Surrogate-model predictions

Task: estimate the surrogate HSE06 result for Cl on C's site next to Sc on C's site in diamond.
Answer: complex binding energy, Cl_C(+2) + Sc_C(0) → Cl_C–Sc_C(+2) 4.34 eV

Task: estimate the surrogate HSE06 result for the Pd_Si-S_Si pair in diamond cubic Si in Fd-3m.
Answer: binding energy (positive if they attract) (Pd_Si(0) + S_Si(+2) → Pd_Si–S_Si(+2)) 1.24 eV

Task: estimate the estimated r2SCAN result for I on the N site paired with a N vacancy carrying total charge +1 in GaN (wurtzite).
Answer: activation energy for migration 4.49 eV

Task: estimate the ML-r2SCAN result for migration of interstitial Sb in CaF2 in Fm-3m (fluorite-type, charge +3).
Answer: migration energy 2.11 eV